Approximate values from a learned model (not simulated directly)

When MnHg12Ge3O14 (space group P21) is calculated with ML-DFT-HSE06, the high-frequency dielectric constant is 4.99.

When F_Se in AgCdInSe3 (space group #8) (under the most favorable growth conditions for the defect) is calculated with ML-r2SCAN+rVV10 with HSE06 band edges (remark: further charges may be stable), the defect formation energy with EF halfway between the VBM and CBM is 1.12 eV.

When LaY5S6 (space group #12) is calculated with ML-DFT-r2SCAN, the predicted band gap is 0.00 eV.

When a (001)-oriented surface of Mg4Mo2Pd21Au (space group #16) is calculated with ML-DFT-r2SCAN, the surface formation energy is 1.49 J/m².

When a (010)-oriented surface of BaMgVF7 (space group #14) (from the bulk band edges) is calculated with ML-r2SCAN+rVV10, the ionization potential (IP) is 5.98 eV.

We ran ML-r2SCAN+rVV10 with HSE06 band edges on the cubic Ca3SnO(110)/cubic SrO(100) interface and found that its ΔEv (Ca3SnO relative to SrO) is 4.35 eV.

We ran ML-r2SCAN+rVV10 on amorphous Ta2O5–Al2O3–Lu2O3 (56 mol% Ta2O5, 22 mol% Al2O3, 22 mol% Lu2O3) (remark: a learned potential made the glass) and found that its formation energy per atom is -3.22 eV per atom.

When ScPt3 on AlGaN2(000-1) is calculated with ML-r2SCAN with HSE06 band edges (remark: this method failed a lab check), the Schottky barrier height for electrons is 1.76 eV.

We ran ML-r2SCAN with hybrid band edges on amorphous Tb0.7Y0.3O1.5 on GaP (remark: a learned potential made the glass; this method failed a lab check; 4f levels left out) and found that its conduction band offset (Tb0.7Y0.3O1.5 relative to GaP) is 1.07 eV.

When amorphous SiO2/HfO2 with an oxide layer of 75% Mo and 25% Ag is calculated with ML-DFT-r2SCAN (remark: a learned potential made the glass; this method failed a lab check; the HfO2 is largely crystalline), the gate threshold voltage shift is -0.510 V.

We ran ML-DFT-r2SCAN on Ge2B2O5 (space group #1) (evaluated at temperature T = 300 K) and found that its isotopically pure κph is 4.2 W m⁻¹ K⁻¹.

We ran ML-DFT-HSE06 on O_P in SiP2 (space group #55) (remark: further charges may be stable) and found that its ε(1+/0) − Ev is 1.02 eV.